Pb3Cr on amorphous ZrO2 by ML-DFT-r2SCAN (remark: a learned potential made the glass; this method failed a lab check) → effective work function (EWF) 4.10 eV
glassy Sb16Se71Te13 by ML-r2SCAN with HSE06's shift (remark: a learned potential made the glass; this method failed a lab check) → predicted Tauc optical gap 1.01 eV
Sr4ZrN4 (P-1) by ML-r2SCAN, quasi-harmonic to first order → average linear CTE at 300 K (r2SCAN) 9.3 ppm/°C
glassy Ga0.51In0.3Sn0.19O1.59 by ML-r2SCAN+rVV10 (remark: a learned potential made the glass) → Young's modulus E 118 GPa
Ta (Im-3m), dilute Nb solute by ML-DFT-r2SCAN → enthalpy of solution from the pure element 0.06 eV
SrTi–a-Al2O3 interface, with 2 O/nm² at the interface by ML-DFT-r2SCAN (remark: a learned potential made the glass; this method failed a lab check) → effective work function (EWF) 3.18 eV
glassy La0.45Ti0.23Zr0.18Sc0.14O1.705 by ML-r2SCAN+rVV10 (remark: a learned potential made the glass) → formation energy -3.68 eV atom⁻¹
Mg3Sc6Si4Ge2 (#59) by ML-DFT-r2SCAN → plasma frequency ωp 1.77 eV
Fr3Hg2Cl7 (I4/mmm) by ML-r2SCAN+rVV10 → electron effective mass 0.37 m_e
junction between LaInO3 and AgNbO3, (001) orientation, at the in-plane lattice constant of SmGaO3 by an ML model of a dielectric-dependent hybrid with spin–orbit coupling (remark: this method failed a lab check) → conduction-band offset (AgNbO3 minus LaInO3) -2.27 eV
MoSSe monolayer (Se side down) in contact with VSe2 by ML-r2SCAN+rVV10 → unrelaxed work of separation W_sep 0.32 J/m^2
junction between AlP and HgxZn1−xS (x = 0.375), (110) orientation, at the in-plane lattice constant of In0.3125Al0.6875P by ML-HSE06 with spin–orbit coupling (remark: this method failed a lab check) → conduction-band offset (Hg0.375Zn0.625S minus AlP) -0.53 eV
CaNb2O6 (P42/mnm), (110) surface, from the bulk band edges by ML-r2SCAN+U → ionization potential 7.21 eV
WSe2 monolayer in contact with ZrC (100) by ML-r2SCAN+rVV10 with HSE06 band edges (remark: this method failed a lab check) → n-type SBH 0.49 eV
amorphous Ni2Se69S29 by ML-r2SCAN+rVV10 (remark: a learned potential made the glass) → formation energy 0.09 eV atom⁻¹
CdGa4Sb4S (#82), substitutional Zn impurity at the S site by ML-r2SCAN with HSE06 band edges (remark: further charges may be stable) → acceptor ionization energy (0/-1) 0.38 eV
Rb2BaBr4 (#122) by ML-TASK → predicted bandgap 6.62 eV
junction between In0.25Al0.625Ga0.125Sb and AlAs1−xSbx (x = 0.8125), (001) orientation, at the in-plane lattice constant of InAs by ML-HSE06 with spin–orbit coupling (remark: this method failed a lab check) → valence-band offset (In0.25Al0.625Ga0.125Sb minus AlAs0.1875Sb0.8125) 0.37 eV
ZnSnF7 (#74) by ML-DFT-r2SCAN → ΔHf -2.34 eV atom⁻¹
Cs3IO5 (#63), substitutional F impurity at the O site by ML-r2SCAN with HSE06 band edges (remark: further charges may be stable) → donor level (+1/0) above Ev 1.76 eV
CaTiO3 (#148), antisite Ti on the Ca sublattice by ML-r2SCAN with HSE06 band edges (remark: further charges may be stable) → acceptor ionization energy (0/-1) 4.64 eV
Ag5Au3S4(001) surface (#111) by ML-DFT-r2SCAN → surface energy 0.35 J/m^2
GdLa7O12 (#24) by ML-DFT-r2SCAN (remark: without LO-TO splitting) → maximum zone-center phonon frequency (no LO-TO splitting) 527 1/cm
YCo2Si3 (#164) by ML-DFT-r2SCAN (remark: without LO-TO splitting) → maximum zone-center phonon frequency (no LO-TO splitting) 438 1/cm
La3Si2O8Cl (#1) by ML-DFT-r2SCAN → electron effective mass 14.1 m_e
TiTaSc(001) surface (#129) by ML-DFT-r2SCAN → vacuum work function 3.05 eV
La4Mg3Al (R-3m) by ML-DFT-PBEsol → ρ(300 K) 100 uOhm cm
film of Mo (110) on K2NiF4-type Sr2TiO4 (001) by ML-r2SCAN+rVV10 (remark: this method failed a lab check) → work of separation W_sep 1.24 J/m^2
Mg4GaSnN (#139) by ML-DFT-r2SCAN → plasma frequency ωp 3.62 eV
glassy Ge16Sb31Te53 by ML-r2SCAN+rVV10 (remark: a learned potential made the glass) → mass per unit volume 5.77 g/cm^3
ScAl2N3 (Pnma), Al migration by the vacancy mechanism, charge: 2, path: the easiest by ML-HSE06 on a learned potential's paths → activation energy for migration 1.98 eV
glassy As10Bi51Se26Sn13 by ML-r2SCAN+rVV10 (remark: a learned potential made the glass) → mass per unit volume 6.85 g/cm^3